Surrogate-model predictions

HfO2 in Pca21, cadmium atom occupying a hafnium site next to molybdenum at a hafnium site
functional: ML-predicted HSE06
remark: shallow levels aren't counted
energy of the +1/0 transition above the valence band top: 0.85 eV

tetragonal SrTiO3, nearest-neighbor pair of substitutional calcium on the titanium sublattice and bromine on the oxygen site
functional: surrogate HSE06
neutral complex dissociation energy: 2.62 eV

bixbyite In2O3, interstitial H beside Al in place of one In atom
functional: ML-estimated HSE06
binding energy for Al_In(0) + H_i(+1) → Al_In–H_i(+1): 0.23 eV

zinc-blende ZnS, Br_S-Sc_Zn pair
functional: ML-estimated HSE06
pair binding energy at total charge 0: 0.95 eV

wurtzite GaN, Zr at a Ga site beside a Ta_Ga substitution
functional: surrogate HSE06
remark: shallow levels aren't counted
+2/+1 level relative to the VBM: 2.37 eV

zinc-blende GaSb, 0 state of Pt on interstitial sites
functional: surrogate r2SCAN
rate-limiting migration barrier: 0.54 eV

cubic diamond (C), oxygen at a carbon site paired with interstitial carbon
functional: estimated HSE06
binding energy (positive if they attract) (between neutral defects): 5.34 eV

beta-Ga2O3 in C2/m, La occupying one Ga site adjacent to an extra Cr atom between lattice sites
functional: estimated HSE06
remark: shallow levels aren't counted
transition level above valence band (+3/+2): 1.35 eV

monoclinic ZrO2 in P21/c, W on the Zr sublattice directly beside Mn at an interstitial site
functional: ML-HSE06
remark: shallow levels aren't counted
transition level for 0/-1 relative to the VBM: 4.4 eV

silicon, Na interstitial and the F interstitial on neighbouring sites
functional: ML-predicted HSE06
E_B (neutral): 1.5 eV

rutile (TiO2), Hf_Ti substitution paired with Mn at a Ti site
functional: ML-HSE06
neutral binding energy: 0.03 eV

HfZrO4 in Pc, Li on Hf's site next to Si on Zr's site, an ordered alloy
functional: ML-predicted HSE06
remark: shallow levels aren't counted
-1/-3 thermodynamic level (from VBM): 1.76 eV

WS2 in P63/mmc, +4 state of interstitially diffusing Sn, bulk 2H
functional: surrogate r2SCAN
migration barrier: 1.56 eV

zinc-blende BAs, yttrium substituting for boron beside an Al_B substitution
functional: ML-predicted HSE06
binding energy (attraction positive) for Al_B(0) + Y_B(0) → Al_B–Y_B(0): -0.07 eV

beta-SiC, C on Si's site next to F on Si's site
functional: surrogate HSE06
remark: shallow levels aren't counted
E(+2/+1) − E_VBM: 0.83 eV

wurtzite ZnO in P63mc, Li_Zn-Zn_i pair
functional: ML-HSE06
binding energy (positive if they attract) (Li_Zn(-1) + Zn_i(+2) → Li_Zn–Zn_i(+1)): 2.31 eV